Estimated by a model fitted to DFT

Cmcm SrSn(001)/I4/mmm Tb$_{2}$O$_{2}$Te(101) / estimated r2SCAN+rVV10 (remark: this method failed a lab check: work of separation) / work of separation per unit area 0.86 J/m2
Fm-3m Ag(111) on Fd-3m MgCu2(100) / estimated r2SCAN+rVV10 / work of separation per unit area 2.26 J/m2
P6$_{3}$/m Nb$_{3}$S$_{4}$(10-10)/P4/nmm HfSiS(001) / estimated r2SCAN+rVV10 / work of separation per unit area 1.06 J/m2
R-3m As(0001) on P63/mmc InGaO3(0001) / estimated r2SCAN+rVV10 (remark: this method failed a lab check: work of separation) / work of separation per unit area 0.36 J/m2